{"formula": "Ac(SeO4)Cl", "sg": "C2/m", "xc": "ML-r2SCAN meta-GGA", "maximum polar LO phonon wavenumber [1/cm]": 967}
{"formula": "Cs2Ni(NO2)2Cl2", "sg": "P-1", "xc": "ML-r²SCAN shifted to the HSE06 gap", "predicted absorption onset relative to the band gap [eV]": 0.082}
{"formula": "Mg3Sc2NbNi9Sn7", "sg": "P-6", "xc": "ML-r2SCAN meta-GGA", "v_t [km s⁻¹]": 2.57}
{"formula": "Ni2ZrIn", "sg": "Fm-3m", "xc": "ML-r2SCAN meta-GGA", "reflectivity at 550 nm [%]": 45.4}
{"formula": "Tm9TaRe2O21", "sg": "P21212", "case": "T/K = 300", "xc": "ML-r2SCAN meta-GGA", "heat-capacity-weighted mean anharmonic linewidth relative to frequency (%)": 2.48}
{"formula": "TmLa2O4Cl", "sg": "P4/mmm", "case": "(102) surface", "xc": "ML-r2SCAN meta-GGA", "average surface stress (f_xx + f_yy)/2 (positive in tension) [N/m]": 1.30}
{"formula": "TaNi4Ag", "sg": "F-43m", "xc": "ML-r2SCAN meta-GGA", "crystal density [g/cm³]": 11.8}
{"formula": "Ba2TiOsO6", "sg": "Immm", "xc": "ML-r²SCAN+U", "electron m* (∥ c) [m_0]": 2.20}
{"formula": "Mn3FeSi2O8", "sg": "Pmc21", "xc": "ML-r²SCAN+U", "Debye temperature θ_D [K]": 509}
{"formula": "Rb2MgHF3", "sg": "Immm", "xc": "ML-r2SCAN meta-GGA", "vibrational free energy at 100 K [meV per atom]": 50.5}
{"formula": "BeCdSeS", "sg": "Pm", "xc": "ML-r²SCAN+rVV10", "vibrational free energy at 600 K [meV per atom]": -119}
{"formula": "Mg6OF11", "sg": "P1", "xc": "ML-r²SCAN+U", "predicted band gap volume deformation potential [eV]": -1.32}